Estimated by a model fitted to DFT

With estimated HSE06, we obtain for a nearest-neighbor pair of interstitial Fe and substitutional Sn on the B sublattice in BN (F-43m) a binding energy associated with Sn_B(-1) + Fe_i(0) → Sn_B–Fe_i(-1) of 1.67 eV.

With ML-predicted HSE06, we obtain for Ba on Ga's site next to interstitial Mn in β-Ga2O3 (remark: shallow levels aren't counted) a +2/+1 ionization level above the VBM of 1.9 eV.

Calculations on a vacant Zr site paired with a vacancy on the O sublattice at nearest-neighbour distance in baddeleyite (ZrO2) with estimated HSE06 (remark: shallow levels aren't counted) yield a ε(0/-2) referenced to the valence band edge of 1.61 eV.

Calculations on Mn substituting for C directly beside the As-on-Si substitution in 4H-SiC with ML-HSE06 (remark: shallow levels aren't counted) yield a +1/0 charge-state transition energy above the VBM of 1.57 eV.

With ML-estimated HSE06, we obtain for a complex of Se occupying one O site and Ti substituting for Hf at nearest-neighbour separation in polar orthorhombic HfO2 a binding energy of the pair in charge state +2 of 1.01 eV.

With ML-HSE06, we obtain for the nearest-neighbour pair of interstitial Mn and Ca occupying one Al site in sapphire (Al2O3) a binding energy (positive if they attract) (Ca_Al(-1) + Mn_i(+2) → Ca_Al–Mn_i(+1)) of 1.17 eV.

With surrogate HSE06, we obtain for Mg on Ga's site next to Y on Ga's site in InGaZnO4 (P2/m) (an ordered alloy) a binding energy for Mg_Ga(0) + Y_Ga(0) → Mg_Ga–Y_Ga(0) of 0.2 eV.

Calculations on the nearest-neighbour pair of one Na atom in an interstitial position and a single Ag atom replacing In in bixbyite In2O3 (Ia-3) with ML-estimated HSE06 yield a binding energy with pair and constituents neutral of 2.16 eV.

Calculations on a single O interstitial next to Ag substituting for Si in α-quartz SiO2 with ML-predicted HSE06 (remark: shallow levels aren't counted) yield a 0/-1 ionization level above the VBM of 1.86 eV.

With ML-HSE06, we obtain for W at a site normally held by Hf directly beside a single Li atom replacing Zr in Hf0.5Zr0.5O2 in hafnia's polar orthorhombic form, with Hf and Zr in alternate (001) planes (remark: shallow levels aren't counted) a ε(+2/+1) − E_V of 0.79 eV.

With ML-estimated HSE06, we obtain for the 1NN complex of one Na atom in place of a host Ge atom with an interstitial Mn atom in quartz-type GeO2 a pair binding energy (Na_Ge(0) + Mn_i(+2) → Na_Ge–Mn_i(+2)) of 2.35 eV.

With ML-HSE06, we obtain for a nearest-neighbor pair of a Cl atom at an interstitial site and a Ge atom occupying a Ga site in α-GaN a binding energy with pair and constituents neutral of 1.22 eV.